Surrogate-model predictions

compound; theory; remark; work of separation [J/m^2]
trimolybdenum silicide (111) [Pm-3n]/zirconium ditelluride (0001) [P-3m1]; ML-r2SCAN+rVV10; -; 1.84
Ti₈C₅ (0001) [R-3m]/thallium hexachloroplatinate (111) [Fm-3m]; ML-r2SCAN+rVV10; this method failed a lab check: work of separation; 2.95
R-3m B(01-12) on P63/mmc SrIn2P2(0001); ML-r2SCAN+rVV10; -; 2.33
Fm-3m Li2S(111) on P-3m1 CaZn2P2(0001); ML-r2SCAN+rVV10; -; 1.11
discandium carbide (10-10) [P-3m1]/iron platinum (101) [P4/mmm]; ML-r2SCAN+rVV10; -; 2.3
aluminum (110) [Fm-3m]/dititanium oxide (01-11) [P-3m1]; ML-r2SCAN+rVV10; -; 2.33
I4/mcm Mo5Ge3(101) on P63/mmc Ta4AlC3(0001); ML-r2SCAN+rVV10; -; 4.34
AlInAs₂ (001) [P-4m2] [zincblende (100)]/hafnium oxide (001) [P4₂/nmc]; ML-r2SCAN+rVV10; -; 0.56